Output of a DFT surrogate for possibly hypothetical materials (not calculations)

When Ga2VI8 [C2/m] is calculated with ML-r2SCAN+U+rVV10 shifted to the HSE06 gap, the refractive index at 589 nm is 2.2. When Na2HfGeO5 [Cmc21] is calculated with ML-r2SCAN+rVV10 shifted to the HSE06 gap, the refractive index at 589 nm is 1.8. We ran ML-r2SCAN+rVV10 shifted to the HSE06 gap on C8H9BF5PTe [No. 2] and found that its refractive index at 589 nm is 1.9. When TiLaSrO4 [No. 39] is calculated with ML-r2SCAN+U shifted to the HSE06 gap, the refractive index at 589 nm is 2.2. When Ba5Li4Zn2Bi4N2 [R-3] is calculated with ML-r2SCAN+rVV10 shifted to the HSE06 gap, the refractive index at 589 nm is 4.1. We ran ML-r2SCAN shifted to the HSE06 gap on VP2H3O6 [No. 19] and found that its refractive index at 589 nm is 1.7. We ran ML-r2SCAN+rVV10 shifted to the HSE06 gap on Al2Te3 [Cm] and found that its refractive index at 589 nm is 3.0. We ran an ML model of an independent-particle absorption spectrum (r2SCAN, shifted to HSE06's gap) on Al4CdSb4Se [No. 160] and found that its refractive index at 589 nm is 3.5. We ran ML-r2SCAN shifted to the HSE06 gap on ZnLiKH4 [No. 11] and found that its refractive index at 589 nm is 1.8. When IrRbK2F6 [No. 225] is calculated with ML-r2SCAN shifted to the HSE06 gap, the refractive index at 589 nm is 1.5. We ran ML-r2SCAN+U+rVV10 shifted to the HSE06 gap on LiCoInF6 [P42nm] and found that its refractive index at 589 nm is 1.5. When Bi2SeF5 [No. 7] is calculated with ML-r2SCAN+U shifted to the HSE06 gap, the refractive index at 589 nm is 2.2.